Predictions of a model fitted to DFT for known or invented materials (not calculations).

Compound  Space group  Functional  Result
GdV3SnO8F2  C2/c, #15  ML-r2SCAN+U  shear modulus G 62 GPa
CsRb3Pt8S12  P-421m  ML-r2SCAN, quasi-harmonic to first order  average linear CTE at 300 K (r2SCAN) 12.2 ppm/K